| formula | space group | method | result |
|---|---|---|---|
| Ba₂SnOF₆ | Cc | ML-r2SCAN meta-GGA | electron polaron effective mass 1.8 m0 |
| RbNaSc3RhO7 | R-3m | ML-PBE0 | magnetic moment 0.00 Bohr magnetons per atom |